Rough figures, taken from calculations and perturbed at random.

For substitutional P on Si site 4 (6 Ni neighbors) in the amorphous Ni₀.₅₀Si₀.₅₀ contact film on Si (sample 2), the approximate r2SCAN (VASP, relaxed) segregation energy from the bulk is -0.23 eV.
The segregation energy per defect that approximate r2SCAN (VASP, on a learned potential's structure, cutoff ev: 450, mesh ang: 32) assigns to the Σ3 twist (110) copper grain boundary with O and S substituting for Cu at the expanded and compressed sites, respectively is about -0.49 eV.
Next is Pnma GdAlO3(100) on F-43m CdS(110), where approximate r2SCAN+rVV10 puts the work of separation at 0.50 J/m².
According to approximate r2SCAN meta-GGA, the transition level above valence band (0/-1) for the (Ti(Hf) + Y(Zr)) complex in monoclinic ordered Hf₀.₅Zr₀.₅O₂ (Pc, No. 7, an ordered alloy) equals about 0.21 eV.
Estimated shift of the electron barrier for S in a void on the film side of the a-Ti₀.₆₂(Si,Ge)0.38/Si₀.₅Ge₀.₅ interface (sample 1, site 3, coordinated by 2 Ti, 3 Ge and 1 Si) (approximate r2SCAN (VASP, relaxed)): 0.06 eV.
We consider hafnium diffusing interstitially in cubic C (Fd3̄m, No. 227, diamond-cubic, q = +1, unpaired electrons: 1) (remark: In r2SCAN a form with the displaced host atom further from the guest, or the host further rearranged, lies up to 1.2 eV below the lowest compact form), for which the approximate HSE06 hybrid DFT migration barrier (in all three dimensions) is 2.6 eV.
With exchange and correlation described by approximate r2SCAN+rVV10 with HSE06 band edges, the hole barrier from the lower sheet into the upper for the ZrNCl/PbI₂ vdW heterojunction (remark: this method failed a lab check: barrier for holes) is 0.82 eV.
With exchange and correlation described by approximate HSE06 hybrid DFT, the conduction band offset (In0.5Al0.5As less InP) for the junction between the In₀.₅Al₀.₅As layer and the underlying (001)-oriented InP is about 0.27 eV.
